# Machine-learning estimates for materials that may not exist

According to ML-r²SCAN, Ca19 In8 N7 (space group Fmm2, no. 42) has a Drude plasma energy ħΩ_p of 2.0 eV. At the ML-r²SCAN+rVV10 level, the CuPd(110)/molybdenum disilicide-type MoSi2(101) interface (remark: this method failed a lab check) shows an ideal work of separation of 3.8 J/m². According to ML-HSE06, Hf3PdC (space group Cmcm) has a predicted Eg of 0.0 eV. According to an ML model of the study of adsorption in HSE06 (starting from r²SCAN's structures), a Li2 N6 Pd2 Ti5(0001) slab (space group R3m, no. 160) has a ΔE_O* (HSE06) of 1.9 eV. At the ML-r²SCAN level, amorphous Sn0.56Ge0.19W0.19Al0.06Ox (remark: a learned potential made the glass) shows an εs of 12. According to ML-r²SCAN+rVV10, Ca1 Cl5 K2 Na1 (space group Cmc21, no. 36) has a bulk modulus K of 21 GPa. According to ML-r²SCAN, In2 O4 Sn1 (space group P21/c, no. 14) has a total (electronic + ionic) dielectric constant of 21. At the ML-r²SCAN+rVV10 level, Cu2ZrI6 (space group Pc) (temperature: 300) shows an average LTC at 300 K excluding isotope scattering, from r2SCAN Boltzmann transport calculations of 0.4 W/(m K). According to ML-r²SCAN+rVV10, Mg3 O2 S1 (space group Cmcm, no. 63) has a predicted Eg of 3.7 eV. According to ML-r²SCAN, quasi-harmonic to first order, C1 In1 Zr3 (space group Pm-3m, no. 221) has a direction-averaged linear expansion coefficient αL(300 K) computed with the r2SCAN functional of 6 10⁻⁶/K. At the ML-r²SCAN, with HSE06's ε∞ level, Ba2 Ce1 In1 S6 (space group P21/c, no. 14) shows a total (electronic + ionic) dielectric constant of 20. According to ML-r²SCAN with HSE06 band edges, a native O interstitial (O(i)) in Ge3 K4 Na8 O12 (space group P4/mmm, no. 123) (remark: further charges may be stable) has a donor level (+/0) above Ev of 0.6 eV. According to ML-r²SCAN, Nb2 O22 Pd3 Rh3 Te3 (space group P2/m, no. 10) has a predicted Eg of 0.0 eV. At the ML-r²SCAN level, Zr2MoP2 (space group P4/mbm) shows a Drude plasma energy ħΩ_p of 3.8 eV. According to ML-r²SCAN, B6 Ga4 S30 Sr5 Zr5 (space group P2/m, no. 10) has an average LTC at 300 K excluding isotope scattering, from r2SCAN Boltzmann transport calculations of 1.2 W/(m K). At the ML-r²SCAN+rVV10 level, amorphous Al0.74Ba0.13Hf0.13Ox (remark: a learned potential made the glass) shows an energy of formation of -3.3 eV atom⁻¹. At the ML-r²SCAN level, amorphous Zr0.62Al0.22Si0.12Hf0.04Ox (remark: a learned potential made the glass) shows an εs of 17. According to an ML model of the study of adsorption in HSE06 (starting from r²SCAN's structures), a Ca1 Fe4 Lu1 Si4(111) slab (space group P4/mmm, no. 123) has an adsorption energy E_ads of OH calculated with the HSE06 hybrid functional of -1.3 eV. At the ML-r²SCAN+rVV10 level, amorphous Zr0.53Nb0.29La0.18Ox (remark: a learned potential made the glass) shows an energy of formation of -3.5 eV atom⁻¹. According to ML-r²SCAN+rVV10 with HSE06 band edges, orthorhombic Bi2SiO5(110) with a cubic Ra(110) overlayer (remark: this method failed a lab check) has an electron injection barrier of 0.3 eV. At the ML-r²SCAN level, the (11-2) surface of FeNi8 (space group C2/m) shows a WF of 4.9 eV. At the ML-r²SCAN+rVV10 level, amorphous Ga–Te–Se (13 at.% Ga, 57 at.% Te and 30 at.% Se) (remark: a learned potential made the glass) shows an energy of formation of -0.1 eV atom⁻¹. At the ML-r²SCAN+rVV10 level, cubic AlP(100) on cubic Rh2P(111) (remark: this method failed a lab check) shows an ideal work of separation of 2.6 J/m². According to an ML model of a learned potential, amorphous Si–S (13 at.% Si and 87 at.% S) has a specific mass of 1.8 g/cc.